formula & space group & case & functional & E$_{form}$ [eV] \\
\hline
lanthanum aluminum selenide La$_3$AlSe$_6$ & Cmc2$_1$, #36 & neutral $\mathrm{Vac_{Se}}$ center, Se-rich & ML-DFT (r2SCAN) & 3.9 \\
Bi$_3$V$_3$SbPO$_{12}$ & C2, #5 & neutral $\mathrm{Va_{O}}$ center, O-rich & ML-DFT (r2SCAN) & 3.8 \\
Ga2Sb3Se4 & P21/c & neutral Ga vacancy, Ga-rich & ML-DFT (r2SCAN) & 1.9 \\
platinum oxide PtO$_2$ & Fd-3m, #227 & neutral $\mathrm{Vac_{O}}$ center, O-rich & ML-DFT (r2SCAN) & 2.5 \\
intermetallic Nb$_2$Cu$_3$ & P4/nmm, #129 & neutral $\mathrm{Vac_{Cu}}$ center, Cu-rich & ML-DFT (r2SCAN) & 1.3 \\
yttrium aluminum boride Y$_3$AlB$_3$ & C2/m, #12 & neutral $\mathrm{Vac_{B}}$ center, B-rich & ML-DFT (r2SCAN) & 1.8 \\
LuRbSb$_2$O$_7$ & Ima2, #46 & neutral $\mathrm{Vac_{Lu}}$ center, Lu-rich & ML-DFT (r2SCAN) & 14.7 \\
CaMn4HgO8 & I41/amd & neutral Mn vacancy, Mn-rich & ML-r2SCAN+U & 5.2 \\
intermetallic TiMo & P4/mmm, #123 & neutral $\mathrm{Vac_{Mo}}$ center, Mo-rich & ML-DFT (r2SCAN) & 2.3 \\
BaSb$_2$Te$_4$ & R-3m, #166 & neutral $\mathrm{Vac_{Te}}$ center, Te-rich & ML-r2SCAN+rVV10 & 1.7 \\
Cs$_2$BO$_3$H & Pnma, #62 & neutral $\mathrm{Vac_{Cs}}$ center, Cs-rich & ML-DFT (r2SCAN) & 4.1 \\
barium zinc oxide BaZnO$_2$ & P3$_1$21, #152 & neutral $\mathrm{Vac_{Ba}}$ center, Ba-rich & ML-DFT (r2SCAN) & 8.2 \\
HgMo4S8 & Cmc21 & neutral Mo vacancy, Mo-rich & ML-r2SCAN+rVV10 & 5.5 \\
mercury gold selenide Hg$_3$Au$_2$Se$_6$ & R3, #146 & neutral $\mathrm{Vac_{Se}}$ center, Se-rich & ML-r2SCAN+rVV10 & 0.9 \\
magnesium beryllium boride MgBeB$_6$ & Imma, #74 & neutral $\mathrm{Vac_{B}}$ center, B-rich & ML-DFT (r2SCAN) & 3.0 \\
scandium carbide Sc$_{11}$C$_{12}$ & P-1, #2 & neutral $\mathrm{Vac_{C}}$ center, C-rich & ML-DFT (r2SCAN) & 0.7 \\
NaScO2 & R-3m & neutral O vacancy, O-rich & ML-DFT (r2SCAN) & 7.2 \\
erbium rhodium antimonide Er$_2$RhSb$_3$ & P6$_3$/mmc, #194 & neutral $\mathrm{Vac_{Er}}$ center, Er-rich & ML-DFT (r2SCAN) & 3.4 \\
magnesium cadmium selenide Mg$_2$CdSe$_3$ & Cc, #9 & neutral $\mathrm{Vac_{Se}}$ center, Se-rich & ML-DFT (r2SCAN) & 3.5 \\
intermetallic SrInGa$_2$ & Pnma, #62 & neutral $\mathrm{Vac_{Ga}}$ center, Ga-rich & ML-DFT (r2SCAN) & 1.0 \\
hafnium zirconium nitride Hf$_2$ZrN$_2$ & Immm, #71 & neutral $\mathrm{Vac_{Zr}}$ center, Zr-rich & ML-DFT (r2SCAN) & 3.5 \\
olivine-type Mn$_2$SiSe$_4$ & - & neutral $\mathrm{Vac_{Mn}}$ center, Mn-rich & ML-DFT (r2SCAN) & 2.3 \\
intermetallic Sr$_2$Mg$_3$In$_2$ & C2/m, #12 & neutral $\mathrm{Vac_{In}}$ center, In-rich & ML-DFT (r2SCAN) & 1.5 \\
Sc2Ir3Ge5 & Ibam & neutral Sc vacancy, Sc-rich & ML-DFT (r2SCAN) & 3.4 \\